Neural-network predictions for known or invented materials (not first-principles results).

- Co(0001) on a ζ-Fe2N-type W₂C(101) substrate: ML-r2SCAN+rVV10 spacing 1.68 Å